Surrogate-model predictions

- corundum (Al₂O₃), Mn–Zn defect pair (Mnᵢ–Zn_{Al}): estimated HSE06 hybrid DFT (remark: shallow levels aren't counted) transition level above valence band (0/-1) 5.85 eV